These calculated values have been blurred a little, so none is exact

Crystal, Case, Functional, Result
alpha-quartz SiO2, complex formed by H at an interstitial site and a substitutional Hf impurity at the Si site, approximate HSE, transition level (+1/−1) above Ev 5 eV
alpha-GaN, complex formed by a substitutional Mg impurity at the Ga site and a substitutional Cd impurity at the Ga site, approximate HSE, acceptor level (0/−1) above Ev 0.19 eV
wurtzite AlN, complex formed by a N vacancy and a substitutional Y impurity at the Al site, approximate HSE, double acceptor level (−1/−2) above Ev 4.71 eV
ferroelectric orthorhombic HfO2, complex formed by a substitutional Ta impurity at the Hf site and a substitutional Al impurity at the Hf site, approximate HSE, donor level (+1/0) above Ev 1.04 eV